Machine-learning estimates, not calculations

estimated r2SCAN+rVV10 gives the R-3m Ti8C5(01-12)/Pm-3m HoTl(100) interface a work of separation of 2.6 J/m². estimated r2SCAN+rVV10 predicts that Sb(0001) on TiO2-ended SrTiO3(001) (cubic perovskite structure) (remark: this method failed a lab check: a work of adhesion's change between two substrates) has a work of separation of 0.36 J/m². estimated r2SCAN+rVV10 predicts that the P4/mmm FeNi(001)/Cmcm MgTi2O5(110) interface (remark: this method failed a lab check: work of separation) has a work of separation of 1.49 J/m². estimated r2SCAN+rVV10 predicts that the Cmce CoGe2(111)/Pm-3m MgPd(111) interface has a work of separation of 2.44 J/m². estimated r2SCAN+rVV10 gives BaF2(110) (fluorite structure) with a Ti(0001) overlayer (remark: this method failed a lab check: a work of adhesion's change between two substrates) a work of separation of 0.91 J/m². estimated r2SCAN+rVV10 predicts that the Cmcm CaAg(001)/Pnma HfSi(001) interface has a work of separation of 1.82 J/m². estimated r2SCAN+rVV10 gives the Pm-3m YMg(100)/Pm-3m ScAl3(110) interface a work of separation of 2.26 J/m². estimated r2SCAN+rVV10 gives the Im-3m Li(110)/P6_3/mmc Dy(0001) interface a work of separation of 1.4 J/m². estimated r2SCAN+rVV10 predicts that P42/n Nb3Si(110) on P3221 SiO2(10-10) (remark: this method failed a lab check: work of separation) has a work of separation of 3.6 J/m². estimated r2SCAN+rVV10 gives Pnma NiGe(011) on Pnma TiSi(001) a work of separation of 2.2 J/m². estimated r2SCAN+rVV10 predicts that the P4/nmm InBi(001)/Cmc2_1 Bi2SiO5(100) interface (remark: this method failed a lab check: work of separation) has a work of separation of 0.31 J/m². estimated r2SCAN+rVV10 predicts that the Fm-3m TbTe(100)/C2/c LiTa3O8(010) interface (remark: this method failed a lab check: work of separation) has a work of separation of 1.04 J/m².